CdSi₂Sn₄Ge₂O₁₃ (space group I4/mmm) by ML-r2SCAN+rVV10 shifted to the HSE06 gap → refractive index at 589 nm (along c) 2.2
La₂TiSe₅ (space group P3₁) by ML-r2SCAN+rVV10 shifted to the HSE06 gap → refractive index at 589 nm (along c) 3.7
Fe₃O₂F₄ (space group Cmmm) by ML-r2SCAN+U shifted to the HSE06 gap → refractive index at 589 nm (along c) 2.1
K₂TcH₂₇C₆N₂₀O₂₂ (space group C2/c) by ML-r2SCAN+rVV10 shifted to the HSE06 gap → refractive index at 589 nm (along c) 1.8
YMnSbO6 (space group P312) by ML-r2SCAN+U shifted to the HSE06 gap → refractive index at 589 nm (along c) 2.1
LiRbO (space group Pmmn) by ML-r2SCAN+rVV10 shifted to the HSE06 gap → refractive index at 589 nm (along c) 1.8
BaY₂O₄ (space group Pnma) by ML-r2SCAN shifted to the HSE06 gap → refractive index at 589 nm (along c) 2.0
Po3SnO8 (space group I-42m) by ML-r2SCAN shifted to the HSE06 gap → refractive index at 589 nm (along c) 2.4
Ag5(PO4)S (space group P4/nmm) by ML-r2SCAN shifted to the HSE06 gap → refractive index at 589 nm (along c) 2.5
Ra2PCl (space group R-3m) by ML-r2SCAN+rVV10 shifted to the HSE06 gap → refractive index at 589 nm (along c) 2.6
FrKSe3 (space group Cmc21) by ML-r2SCAN+rVV10 shifted to the HSE06 gap → refractive index at 589 nm (along c) 2.6
In₆MoO₁₂ (space group R-3) by ML-r2SCAN shifted to the HSE06 gap → refractive index at 589 nm (along c) 2.3
HfSb₂S₆ (space group R3) by ML-r2SCAN+rVV10 shifted to the HSE06 gap → refractive index at 589 nm (along c) 3.3
BeGeSe (space group Pmn2₁) by ML-r2SCAN+rVV10 shifted to the HSE06 gap → refractive index at 589 nm (along c) 3.4
RbSnBr₃ (space group Pna2₁) by ML-r2SCAN+rVV10 shifted to the HSE06 gap → refractive index at 589 nm (along c) 2.2
Cs2NpO4 (space group I4/mmm) by ML-r2SCAN+rVV10 shifted to the HSE06 gap → refractive index at 589 nm (along c) 2.0
TlSe₂O₆ (space group R-3m) by ML-r2SCAN shifted to the HSE06 gap → refractive index at 589 nm (along c) 2.0
CoAsS (space group Pca2₁) by ML-r2SCAN shifted to the HSE06 gap → refractive index at 589 nm (along c) 4.9
Bi₂MgZrO₆ (space group R3) by ML-r2SCAN shifted to the HSE06 gap → refractive index at 589 nm (along c) 2.3
TlSm2CuS4 (space group Cmcm) by ML-r2SCAN shifted to the HSE06 gap → refractive index at 589 nm (along c) 2.8
ZnCa₄F₁₂ (space group C2/m) by ML-r2SCAN+U shifted to the HSE06 gap → refractive index at 589 nm (along c) 1.8
TlO(OH) (space group Pmn21) by ML-r2SCAN+rVV10 shifted to the HSE06 gap → refractive index at 589 nm (along c) 2.5
FrAlPo₂ (space group I-42d) by ML-r2SCAN+rVV10 shifted to the HSE06 gap → refractive index at 589 nm (along c) 3.0
KTl2VF5 (space group Imm2) by ML-r2SCAN+U+rVV10 shifted to the HSE06 gap → refractive index at 589 nm (along c) 1.8